A fitted model's guesses (not first-principles results).

At the ML-r²SCAN level, a TiNi2Ga contact on AlN(000-1) shows a γ_int of 2.00 J/m^2.

According to ML-r²SCAN, a Zr contact on In2AsP(110) has a γ_int of -2.17 J/m^2.

According to ML-r²SCAN, a WN contact on 3C-SiC(100) has a γ_int of -0.63 J/m^2.

At the ML-r²SCAN level, an Y2Au contact on CdZnTe2(110) shows a γ_int of -0.91 J/m^2.